Values estimated by a neural network for materials that may not exist (not calculations):

Compound & Symmetry & Method & Interband contribution to ε2 at 1 eV \\
\hline
tetragonal BaScRh2 & P4/mmm & ML-r2SCAN & 27.1 \\
orthorhombic YZrAl & Cmcm & ML-r2SCAN & 33.0 \\
tetragonal Sc2MoNi & P4/mmm & ML-r2SCAN & 42.7 \\
cubic La4CrPSe2 & F-43m & ML-r2SCAN+rVV10 & 16.2 \\
rhombohedral La18CuSi24Sn6Ru6 & R-3m & ML-r2SCAN & 27.4 \\
orthorhombic TiNb2Ga6 & C222 & ML-r2SCAN & 26.6 \\
orthorhombic Er2Al3Sn4 & Cmce & ML-r2SCAN & 50.4 \\
triclinic TeCu2Zn9 & P-1 & ML-r2SCAN & 56 \\